AgAl2CuS4 (I-42m), Mn dopant on a Cu site, in the growth regime where the defect forms most readily by ML-r²SCAN with HSE06 band edges (remark: further charges may be stable) -> formation energy with Fermi level in mid gap 0.45 eV
high-temperature BaGeO3, Au dopant on a Ge site, in the growth regime where the defect forms most readily by ML-r²SCAN with HSE06 band edges (remark: further charges may be stable) -> formation energy with Fermi level in mid gap 3.06 eV
Bi2Ge3O9 (P6_3/m), Mg dopant on a Ge site by an ML model of the study of a defect (r²SCAN, against HSE06's band edges, with one trapped carrier's self-interaction removed) (remark: further charges may be stable) -> defect's formation energy in mid-gap, under the growth that favours it 1.38 eV
BaLa2ZnO5 (I4/mcm), interstitial H, in the growth that favours it most by ML-r²SCAN with HSE06 band edges (remark: further charges may be stable) -> formation energy with Fermi level in mid gap 0.87 eV
ScPO4 (P2/c), interstitial Sc, in the growth that favours it most by ML-r²SCAN with HSE06 band edges (remark: further charges may be stable) -> formation energy with Fermi level in mid gap 4.31 eV
AlKO7P2 (R-3), F dopant on an O site, in the growth regime where the defect forms most readily by ML-r²SCAN+rVV10 with HSE06 band edges (remark: further charges may be stable) -> formation energy with Fermi level in mid gap 1.23 eV
Nb3O24Sc11 (P1), Eu dopant on a Sc site by an ML model of the study of a defect (r²SCAN, against HSE06's band edges) (remark: further charges may be stable) -> defect's formation energy in mid-gap, under the growth that favours it 0.61 eV
AgBi4F13 (I-4), Sr dopant on an Ag site, in the growth regime where the defect forms most readily by ML-r²SCAN with HSE06 band edges (remark: further charges may be stable) -> formation energy with Fermi level in mid gap 0.71 eV
AlCa3Sb4Sc (C2), interstitial Cu by an ML model of the study of a defect (r²SCAN, against HSE06's band edges) (remark: further charges may be stable) -> defect's formation energy in mid-gap, under the growth that favours it 0.91 eV
ErRbSe3Zn (Cmcm), Ca dopant on an Er site by an ML model of the study of a defect (r²SCAN+rVV10, against HSE06's band edges) (remark: further charges may be stable) -> defect's formation energy in mid-gap, under the growth that favours it -0.35 eV
SrCN2 (R-3m), interstitial H, in the growth that favours it most by ML-r²SCAN with HSE06 band edges (remark: further charges may be stable) -> formation energy with Fermi level in mid gap 1.81 eV
MgCd2ZnSe4 (I-4), As on Se's site, in the growth that favours it most by ML-r²SCAN+rVV10 with HSE06 band edges (remark: further charges may be stable) -> formation energy with Fermi level in mid gap 1.14 eV
zircon-type O4PTb, N dopant on an O site, in the growth regime where the defect forms most readily by ML-r²SCAN with HSE06 band edges (remark: further charges may be stable) -> formation energy with Fermi level in mid gap 1.13 eV
S2TeZn3 (Fdd2), S antisite on the Te site, in the growth regime where the defect forms most readily by ML-r²SCAN+rVV10 with HSE06 band edges (remark: further charges may be stable) -> formation energy with Fermi level in mid gap -0.01 eV
Cs2O3Zr (Cmcm), Zr interstitial, in the growth regime where the defect forms most readily by ML-r²SCAN with HSE06 band edges (remark: further charges may be stable) -> formation energy with Fermi level in mid gap 0.83 eV
Ba2O8Si3 (P2_1/c), P dopant on a Si site, in the growth regime where the defect forms most readily by ML-r²SCAN with HSE06 band edges (remark: further charges may be stable) -> formation energy with Fermi level in mid gap 0.20 eV
Ba2Bi2Ca (Cmc2_1), O dopant on a Bi site, in the growth regime where the defect forms most readily by ML-r²SCAN+rVV10 with HSE06 band edges (remark: further charges may be stable) -> formation energy with Fermi level in mid gap 2.06 eV
CsS4SiSm (P2_12_12_1), interstitial Ga, in the growth regime where the defect forms most readily by ML-r²SCAN+rVV10 with HSE06 band edges (remark: further charges may be stable) -> formation energy with Fermi level in mid gap 1.93 eV
S3Zr (P2_1/m), P dopant on a S site, in the growth regime where the defect forms most readily by ML-r²SCAN+rVV10 with HSE06 band edges (remark: further charges may be stable) -> formation energy with Fermi level in mid gap 1.63 eV
AlN (P6_3mc), Mg dopant on an Al site by an ML model of the study of a defect (r²SCAN, against HSE06's band edges, with one trapped carrier's self-interaction removed) (remark: further charges may be stable) -> defect's formation energy in mid-gap, under the growth that favours it 0.46 eV
ordered Mg0.25Cd0.75Se (P-43m), interstitial H, in the growth regime where the defect forms most readily by ML-r²SCAN+rVV10 with HSE06 band edges (remark: further charges may be stable) -> formation energy with Fermi level in mid gap 1.56 eV
ordered AlAs0.5P0.5 (I-42d), P monovacancy, in the growth regime where the defect forms most readily by ML-r²SCAN+rVV10 with HSE06 band edges (remark: further charges may be stable) -> formation energy with Fermi level in mid gap 2.73 eV
In8AsP7 (F-43m), interstitial H by an ML model of the study of a defect (r²SCAN+rVV10, against HSE06's band edges) (remark: further charges may be stable) -> defect's formation energy in mid-gap, under the growth that favours it 1.53 eV
AuSbS3 (R-3), Sb on Au's site, in the growth that favours it most by ML-r²SCAN+rVV10 with HSE06 band edges (remark: further charges may be stable) -> formation energy with Fermi level in mid gap 0.18 eV
HfS3 (P2_1/m), N dopant on a S site, in the growth regime where the defect forms most readily by ML-r²SCAN+rVV10 with HSE06 band edges (remark: further charges may be stable) -> formation energy with Fermi level in mid gap 2.64 eV
Cu2GeS2Te (Imm2), Ni dopant on a Cu site by an ML model of the study of a defect (r²SCAN, against HSE06's band edges) (remark: further charges may be stable) -> defect's formation energy in mid-gap, under the growth that favours it 0.68 eV
KScTe2 (R-3m), Sc antisite on the Te site, in the growth regime where the defect forms most readily by ML-r²SCAN with HSE06 band edges (remark: further charges may be stable) -> formation energy with Fermi level in mid gap 2.37 eV
As4CdIn2Si (I-42m), Ag dopant on a Cd site by an ML model of the study of a defect (r²SCAN+rVV10, against HSE06's band edges) (remark: further charges may be stable) -> defect's formation energy in mid-gap, under the growth that favours it 0.53 eV
ScSbTe3 (Pnma), Zn on Te's site, in the growth that favours it most by ML-r²SCAN+rVV10 with HSE06 band edges (remark: further charges may be stable) -> formation energy with Fermi level in mid gap 2.01 eV
CdSe (P3_221), Se interstitial, in the growth regime where the defect forms most readily by ML-r²SCAN+rVV10 with HSE06 band edges (remark: further charges may be stable) -> formation energy with Fermi level in mid gap 1.16 eV
Sr4Hf3SnO12 (P-1), Al on Sn's site, in the growth that favours it most by ML-r²SCAN with HSE06 band edges (remark: further charges may be stable) -> formation energy with Fermi level in mid gap -0.28 eV
GaO3Y (Pnma), Y interstitial, in the growth regime where the defect forms most readily by ML-r²SCAN with HSE06 band edges (remark: further charges may be stable) -> formation energy with Fermi level in mid gap 6.35 eV